# ML estimates for real and hypothetical materials (not simulated directly)

Formula	Symmetry	Method	C33 [GPa]
Cr2Be17	P4/mcc	ML-DFT (r2SCAN)	319
Cu2Na2B12O21	C2/c	ML-r²SCAN+U	96
Rh4Ir12Ga5In15K4	P4/nmm	ML-DFT (r2SCAN)	58
FrGeCl3	R3m	ML-r²SCAN+rVV10 and r²SCAN	24
Nb2Te8Se2SO	P1	ML-r²SCAN+rVV10	40
SnGaAu	P4/nmm	ML-DFT (r2SCAN)	105
Zr3ScIrPdAl3	P-3m1	ML-DFT (r2SCAN)	185
Hg7Ga7ScMgCa7	C2/m	ML-DFT (r2SCAN)	80
PtP2Se6	R3	ML-r²SCAN+rVV10	25
ZnPd6Ru5	Immm	ML-DFT (r2SCAN)	335
RhFe3O6	P63/mmc	ML-r²SCAN+U	298
Ir2CaBa7O12	R32	ML-DFT (r2SCAN)	185
In4WCr5	P4/mmm	ML-DFT (r2SCAN)	140
CaSe2	I4/mcm	ML-DFT (r2SCAN)	86
V2LaMn3O8	Amm2	ML-r²SCAN+U	253
Al4Gd4O11	Pm	ML-DFT (r2SCAN)	340